Estimated by a model fitted to DFT

{"compound": "PbS(110)/SrCl₂(110) junction", "method": "surrogate r²SCAN+rVV10", "work of separation [J/m²]": 0.41}
{"compound": "Ti₃O(0001)/TmTl(111) junction", "method": "surrogate r²SCAN+rVV10", "work of separation [J/m²]": 2.99}
{"compound": "Ce(111) on top of rhombohedral perovskite-structured LaAlO₃(10−10)", "method": "surrogate r²SCAN+rVV10", "remark": "this method failed a lab check: a work of adhesion's change between two substrates", "work of separation [J/m²]": 1.95}
{"compound": "R-3 Ba2BiSbO6(0001) on I-42d CuAlS2(101)", "method": "surrogate r²SCAN+rVV10", "work of separation [J/m²]": 0.56}
{"compound": "Pnma BeAl2O4(101) on Pm-3m K3OI(100)", "method": "surrogate r²SCAN+rVV10", "work of separation [J/m²]": 1.94}
{"compound": "LaCuOSe(101)/AgScSe₂(0001) junction", "method": "surrogate r²SCAN+rVV10", "work of separation [J/m²]": 1.34}
{"compound": "Ni₃C(11-23)/HoTl(110) junction", "method": "surrogate r²SCAN+rVV10", "work of separation [J/m²]": 3.33}
{"compound": "Fe(110) on top of Zr-terminated orthorhombic perovskite-structured SrZrO₃(101)", "method": "surrogate r²SCAN+rVV10", "remark": "this method failed a lab check: a work of adhesion's change between two substrates", "work of separation [J/m²]": 1.69}